compound	space group	system	functional	remark	result
Si$_{0.53}$W$_{0.18}$Y$_{0.18}$B$_{0.11}$O$_{0.644}$N$_{0.927}$ glass	-	-	ML-r2SCAN+rVV10	a learned potential made the glass	elastic modulus (E) 133 GPa
Al$_{4}$C$_{2}$Ga	P6$_{3}$/mmc	-	ML-r²SCAN	-	E$_{f}$ -0.1 eV/atom
B$_{2}$Se$_{3}$ (diboron triselenide)	Pnma	-	ML-r2SCAN and r2SCAN+rVV10	-	ε(0) 8
Al$_{3}$Mg/amorphous Al$_{2}$O$_{3}$, interfacial oxygen 4.5 nm⁻²	-	-	ML-r²SCAN	a learned potential made the glass; this method failed a lab check	effective work function 3.3 eV
Sr(001) on Mo-ended MoC(0001) (tungsten carbide structure)	-	-	ML-r2SCAN+rVV10	this method failed a lab check	ideal work of separation 1.7 J m⁻²
Ac$_{2}$FeGe	R3m	-	ML-HSE	-	estimated band gap 0.0 eV
Hg$_{3}$S$_{4}$Zn	I$\bar{4}$2m	sulfur vacancy defect	ML-DD-RSH-CAM	further charges may be stable	trap level E$_{t}$ − E$_{v}$ (+/0) 1.2 eV
O$_{9}$Sr$_{4}$Ta$_{2}$	P6$_{3}$/m	tungsten replacing tantalum	ML-r2SCAN with HSE06 band edges	further charges may be stable	trap level E$_{t}$ − E$_{v}$ (+/0) 4.2 eV
H$_{25}$C$_{34}$N$_{5}$Cl$_{2}$O$_{8}$	P2$_{1}$	-	ML-r2SCAN+rVV10	-	m$_{e}$* 15 mₑ
MgGeN2	I-42d	-	ML-r2SCAN+rVV10	-	estimated band gap 3.2 eV
In$_{x}$Ga$_{1-x}$As (x = 0.9375)/Al$_{x}$Ga$_{1-x}$Sb (x = 0.25) interface, strained to InP (001)	-	-	ML-HSE06 with spin–orbit coupling	this method failed a lab check	VBO (In$_{0.9375}$Ga$_{0.0625}$As − Al$_{0.25}$Ga$_{0.75}$Sb) -0.6 eV
CuInSTe	I2$_{1}$2$_{1}$2$_{1}$	-	ML-r²SCAN	-	r2SCAN high-frequency relative permittivity 11
Ca$_{3}$IrO$_{7}$Ti	I4mm	-	ML-HSE	-	estimated band gap 0.0 eV
ScPtCu	P-62m	-	ML-r²SCAN	-	estimated band gap 0.0 eV
(ZrO$_{2}$)$_{0.795}$(Ta$_{2}$O$_{5}$)$_{0.205}$ glass	-	-	ML-r2SCAN+rVV10	a learned potential made the glass	per-atom formation energy -3.4 eV/atom
(In$_{2}$O$_{3}$)$_{0.422}$(WO$_{3}$)$_{0.438}$(Ga$_{2}$O$_{3}$)$_{0.141}$ glass	-	-	ML-r2SCAN+rVV10	a learned potential made the glass	elastic modulus (E) 80 GPa
bcc niobium metal	-	indium dissolved at low concentration	ML-r²SCAN	-	solution energy referenced to the solute's elemental chemical potential -0.3 eV
Mg$_{2}$Nb$_{2}$O$_{7}$	C2/m	-	ML-HSE	-	electronic part of the relative permittivity (ε$_{el}$) 3.4
Ta$_{3}$B$_{4}$/AlGaN$_{2}$(0001) contact	-	-	ML-r²SCAN	-	specific interface energy γ$_{i}$ 1.1 J m⁻²
LiZnP	F-43m	-	ML-r²SCAN	-	m$_{e}$* 0.3 mₑ
Y$_{2}$Si$_{2}$O$_{7}$ (YDS)	Fd$\bar{3}$m	(110) facet	ML-r²SCAN	-	ionization potential (IP) 5.6 eV
Dy$_{6}$O$_{12}$Te	R$\bar{3}$	-	ML-r²SCAN	-	rigidity modulus 76 GPa
Cr$_{2}$Hf$_{15}$SeTe$_{3}$	R3m	-	ML-vdW-DF-cx	-	E$_{f}$ -0.3 eV/atom
amorphous Si44C31H25 at 2.568 g/cm³	-	-	ML-r2SCAN+rVV10	a learned potential made the glass	elastic modulus (E) 200 GPa
P42/mnm TaO2(110) on P4/nmm LaCuOSe(101)	-	-	ML-r2SCAN+rVV10 with HSE06 band edges	this method failed a lab check	electron injection barrier 1.3 eV
TmPO$_{4}$ (thulium orthophosphate)	I4$_{1}$/a	-	ML-HSE	4f levels left out	estimated band gap 8.0 eV
Cu3Au(111) on Ti-ended Ti3AlC2(0001) (312 MAX structure)	-	-	ML-r2SCAN+rVV10	this method failed a lab check	ideal work of separation 4.1 J m⁻²
monolayer arsenene on TaN(110)	-	-	ML-r2SCAN+rVV10 with HSE06 band edges	this method failed a lab check	electron injection barrier 0.9 eV
Mg2BN2Cl	C2/c	-	ML-HSE	-	estimated band gap 4.6 eV
Nb2V2CoNi	Amm2	neutral Nb vacancy, Nb-rich	ML-r²SCAN	-	ΔE$_{f}$ 3.3 eV
C$_{24}$H$_{18}$Al$_{2}$I$_{2}$N$_{4}$O$_{3}$	C2	-	ML-r2SCAN+rVV10	-	hole mass 8 mₑ
glassy Co$_{38}$Fe$_{30}$Ni$_{10}$B$_{22}$ (at.%)	-	-	ML-r²SCAN	a learned potential made the glass	density 7.9 g/cm^3